Crystal	Space group	System	Method	Remark	Result
B2C5Hf5N6	No. 160	-	ML-r2SCAN	-	formation enthalpy -1.04 eV atom⁻¹
CrHfMg2O6	No. 12	-	ML-r²SCAN+U	-	CBM effective mass 2.61 m₀
InAs–a-Si0.8In0.2O1.9 interface	-	-	ML-r²SCAN with hybrid band edges	a learned potential made the glass; this method failed a lab check	band offset CBM(insulator) − CBM(semiconductor) 3.30 eV
SrZr0.25Ti0.75O3–AgTaO3 heterointerface, coherently strained to (001)-oriented BaZr0.5Sn0.5O3	-	-	an ML model of a dielectric-dependent hybrid + SOC	this method failed a lab check	band offset VBM(first layer) − VBM(second layer) -0.29 eV
amorphous InAs (atomic ratio In:As = 24:76)	-	-	ML-r²SCAN+rVV10	a learned potential made the glass	mass per unit volume 5.61 g/cm^3
PdTe3	No. 204	(321) surface plane	ML-r²SCAN+rVV10	-	vacuum work function 4.82 eV
amorphous Zr–Nb–La–O (13.8 at.% Zr, 12.6 at.% Nb, 5.8 at.% La and 67.8 at.% O)	-	-	ML-r²SCAN+rVV10	a learned potential made the glass	mass per unit volume 5.33 g/cm^3
amorphous Al–Hf–Lu–Si–O (20.4 at.% Al, 7.9 at.% Hf, 6.4 at.% Lu, 3 at.% Si and 62.2 at.% O)	-	-	ML-r²SCAN with HSE06's shift	a learned potential made the glass; this method failed a lab check	predicted Tauc optical gap 5.88 eV
HfN6Ti2Zn3	No. 33	-	ML-r²SCANh	-	static dielectric constant ε_0 14.2
BaSr7Sn2O12	Imma	-	ML-HSE06	-	predicted electronic band gap 4.08 eV
VIr on AlN(0001)	-	-	ML-r²SCAN with HSE06 band edges	this method failed a lab check	Φ_Bn 3.17 eV
Zr3Ta gate on a-ZrO2	-	-	ML-r2SCAN	a learned potential made the glass; this method failed a lab check	effective workfunction Φ_eff 3.73 eV
ORh2	No. 63	-	ML-r2SCAN	-	plasma frequency 4.12 eV
K2PaF2Cl4	I4/mmm	-	ML-r²SCAN+rVV10	-	CBM effective mass 14.5 m₀
monolayer MoTe2 on NiSi2(111)	-	-	ML-r²SCAN+rVV10	-	work of adhesion W_adh for rigid separation 0.44 J m⁻²
Al2SiZr	No. 63	-	ML-r2SCAN	-	plasma frequency 3.82 eV
GaPtRhSc	No. 119	-	ML-r2SCAN	-	bulk modulus B 179 GPa
P63/mmc V2AlC(0001) on P63/mmc WSe2(0001)	-	-	ML-r²SCAN+rVV10 with HSE06 band edges	this method failed a lab check	Φ_Bn 0.57 eV
AgCoMo2O8	No. 2	-	ML-r²SCAN+U	-	bulk modulus B 60 GPa
CaCr2FeO8	No. 12	-	ML-r²SCAN+U and HSE06	-	static dielectric constant ε_0 10.6
Mo	P63/mmc	dilute Sc solute	ML-r2SCAN	-	heat of solution ΔH_sol from the pure element 0.19 eV
NiO2Rb2	No. 14	-	ML-r2SCAN	-	CBM effective mass 21.7 m₀
CuGeSr2	No. 11	-	ML-r2SCAN	-	plasma frequency 2.24 eV
NbRh3/AlP(001)	-	-	ML-r²SCAN with HSE06 band edges	this method failed a lab check	Φ_Bn 0.72 eV
La2N3Ti	No. 63	La and Ti on each other's sites, charge: 0	ML-r2SCAN	-	total energy change on exchanging the positions of two nearby atoms 3.38 eV
AlVO4	P-1	N on O's site	ML-r²SCAN with HSE06 band edges	further charges may be stable	trap level E_t − E_v (0/−) 2.36 eV
hexagonal NbN(10-10) contact on cubic CdS(110)	-	-	ML-r²SCAN+rVV10 with HSE06 band edges	this method failed a lab check	Φ_Bn 0.73 eV
amorphous Hf34Nb28La19Y19 oxide	-	-	ML-r²SCAN+rVV10	a learned potential made the glass	mass per unit volume 6.67 g/cm^3
Cu2Fe3O10Tc3	No. 1	-	ML-r²SCAN+U	-	modulus of rigidity 48.9 GPa
I4/mmm TiAl3(112) on P-6m2 TaN(10-10)	-	-	ML-r²SCAN+rVV10	this method failed a lab check	work of separation (WoS) 2.70 J m⁻²
Bi(0001)/LaAlO3(10−14) (rhombohedral perovskite structure) interface	-	-	ML-r²SCAN+rVV10	this method failed a lab check	interfacial cleavage energy 0.39 J m⁻²
Rb14Sr8La2CN7	C2/m	-	ML-r²SCAN+rVV10	-	plasma frequency 1.86 eV